Estimates, from a fitted model

# ML-estimated atomic volume Ω [Å³ per atom]; ML-estimated Debye temperature Θ_D [kelvin]; ML-estimated heat of formation [eV/atom]
Li<sub>1.95</sub>CdPbS<sub>0.05</sub>, 19.4 181 -0.34
Eu10V6Bi13, 30 144 -0.71
Li<sub>2</sub>BaP<sub>4</sub>O<sub>12</sub>, 12.7 431 -2.73
Y<sub>0.05</sub>Sc<sub>0.95</sub>PO<sub>4</sub>, 10.8 694 -3.29
AgSi, 17.5 306 0.09
PrFe<sub>9</sub>Sn<sub>4</sub>, 15.8 302 -0.11
Ni<sub>2</sub>O<sub>2</sub>F<sub>9</sub>, 12.3 278 -1.30
F<sub>3</sub>H<sub>8</sub>N<sub>2</sub>Sr<sub>10</sub>V (I222, orthorhombic), 18.9 297 -1.27
Tm(CuS)<sub>3</sub>, 17.5 287 -1.02
Tb<sub>3</sub>Ge<sub>3</sub>O<sub>10</sub>F, 13.0 436 -2.99
Sr<sub>4</sub>C<sub>2</sub>S<sub>7</sub>(SH)<sub>2</sub>, 22 242 -1.21
Sr<sub>3</sub>P<sub>4</sub>Sn<sub>2</sub>, 27 285 -0.91
BaBr<sub>4</sub>H<sub>6</sub>O<sub>5</sub>, 16.5 181 -0.98
BaZr<sub>0.91</sub>Fe<sub>0.006</sub>Sn<sub>0.09</sub>O<sub>3</sub>, 14.6 526 -3.57
YEu<sub>2</sub>BrO<sub>4</sub> (P4/mmm, tetragonal), 16.9 303 -3.40
Sn<sub>4</sub>I<sub>6</sub>O (C2/m, monoclinic), 35 119 -0.65
Pb<sub>0.09</sub>Cd<sub>0.91</sub>I<sub>2</sub>, 37 122 -0.67
Nd4In5S2.6Se10.4, 25 217 -1.39
Y2SeO2 (Immm), 17.3 405 -3.56
K3NdRu3O9, 13.7 383 -1.85
SrPAgO4, 13.7 348 -2.48
SeCrNCl<sub>4</sub>F<sub>5</sub>, 19.8 180 -1.22
BaTl<sub>2</sub>CaO<sub>5</sub>, 15.6 287 -1.89
LiLuRh3, 15.6 278 -0.49
ZnH<sub>22</sub>C<sub>2</sub>Mo<sub>2</sub>N<sub>2</sub>O<sub>14</sub> (P2<sub>1</sub>/c, monoclinic), 9.0 339 -1.02
Co0.6Ni1.4SeO4, 11.4 447 -1.18
K0.95Rb0.05AuI4, 40 99.3 -0.61
LiAs<sub>2</sub>Br<sub>5</sub>, 29 146 -0.73
MgS<sub>2</sub>O<sub>6</sub>F<sub>2</sub>, 13.6 353 -2.05
La<sub>3</sub>Sn<sub>2</sub>IO<sub>8</sub>, 16.4 341 -2.88
LiNaSi<sub>2</sub>O<sub>5</sub>, 11.9 577 -2.91
Tl<sub>0.98</sub>Pb<sub>0.02</sub>, 29 79.6 0.01